Machine-learning estimates, not calculations

Task: estimate the ML-r2SCAN+rVV10 result for Fm-3m Pd(100) on Pm-3m TiRu(100).
Answer: separation work 5.5 J/m2

Q: What does ML-r2SCAN+rVV10 give for Fm-3m Co(110) on Pbcn Rh2O3(001) (remark: this method failed a lab check: work of separation)?
A: The separation work is 3.5 J/m2.

Q: What does ML-r2SCAN+rVV10 give for I4/mcm Hf2Si(101) on Cmcm FeAl6(100)?
A: The separation work is 3.3 J/m2.

Task: estimate the ML-r2SCAN+rVV10 result for In(110) [I4/mmm] grown on Ag₃Sn(001) [Pmmn].
Answer: separation work 1.2 J/m2

Task: estimate the ML-r2SCAN+rVV10 result for P63/mmc Tc(10-10) on R-3m Ti8C5(01-15).
Answer: separation work 4.1 J/m2

Q: What does ML-r2SCAN+rVV10 give for Fd-3m Bi2Ru2O7(100) on Fm-3m Cu(110)?
A: The separation work is 2 J/m2.

Task: estimate the ML-r2SCAN+rVV10 result for Zr₂InN(0001) [P6₃/mmc] grown on Ag₂F(011̄1) [P3̄m1].
Answer: separation work 3.7 J/m2

Q: What does ML-r2SCAN+rVV10 give for a film of Ga(010) on Al₂O₃(112̄0) (corundum type) (remark: this method failed a lab check: a work of adhesion's change between two substrates)?
A: The ideal work of separation (W_sep) is 1 J/m2.

Q: What does ML-r2SCAN+rVV10 give for P4/nmm LaCuOSe(100) on Fm-3m PbSe(110)?
A: The separation work is 0.7 J/m2.

Task: estimate the ML-r2SCAN+rVV10 result for a film of Pt₃Sn(111) on berlinite-structured AlPO₄(101̄2) (remark: this method failed a lab check: a work of adhesion's change between two substrates).
Answer: ideal work of separation (W_sep) 0.7 J/m2

Task: estimate the ML-r2SCAN+rVV10 result for Ti₂GaC(0001) [P6₃/mmc] grown on Ge(110) [Fd3̄m] (remark: this method failed a lab check: work of separation).
Answer: separation work 3.6 J/m2

Q: What does ML-r2SCAN+rVV10 give for Cu₂ZnSiTe₄(103) [I4̄2m] grown on InN(101̄0) [P6₃mc]?
A: The separation work is 1 J/m2.

Task: estimate the ML-r2SCAN+rVV10 result for Im-3m Ta(100) on P6/mmm AlB2(10-12).
Answer: separation work 4.3 J/m2

Task: estimate the ML-r2SCAN+rVV10 result for HoRh(111) [Pm3̄m] grown on ZrC(100) [Fm3̄m].
Answer: separation work 2.8 J/m2

Task: estimate the ML-r2SCAN+rVV10 result for LaTe(100) [Fm3̄m] grown on V₂AlC(0001) [P6₃/mmc].
Answer: separation work 2.1 J/m2

Task: estimate the ML-r2SCAN+rVV10 result for ThTe(110) [Pm3̄m] grown on TaB(001) [Cmcm].
Answer: separation work 2.5 J/m2

Task: estimate the ML-r2SCAN+rVV10 result for Mo₂N(100) [I4₁/amd] grown on MoSi₂(101) [I4/mmm].
Answer: separation work 3.2 J/m2

Q: What does ML-r2SCAN+rVV10 give for a film of Tl(0001) on Ti-ended 312 MAX-structured Ti₃SiC₂(0001) (remark: this method has passed no lab check, and failed one on pairs that react)?
A: The ideal work of separation (W_sep) is 2.4 J/m2.

Q: What does ML-r2SCAN+rVV10 give for Cmce Ga(111) on Im-3m Li(111)?
A: The separation work is 1.9 J/m2.

Task: estimate the ML-r2SCAN+rVV10 result for CsPbBr₃(110) [Pm3̄m] grown on ZnSe(100) [F4̄3m].
Answer: separation work 0.3 J/m2

Q: What does ML-r2SCAN+rVV10 give for Pm-3m YbHg(100) on Pnma SrCaGe(001) (remark: this method failed a lab check: work of separation)?
A: The separation work is 1.4 J/m2.

Q: What does ML-r2SCAN+rVV10 give for TiN(100) [Fm3̄m] grown on Nb₄N₅(001) [I4/m]?
A: The separation work is 3.9 J/m2.

Q: What does ML-r2SCAN+rVV10 give for FeCo(110) [Pm3̄m] grown on Pd(111) [Fm3̄m]?
A: The separation work is 4.2 J/m2.

Q: What does ML-r2SCAN+rVV10 give for HgIn(011̄2) [R3̄m] grown on CaMg₂As₂(0001) [P3̄m1] (remark: this method failed a lab check: work of separation)?
A: The separation work is 0.8 J/m2.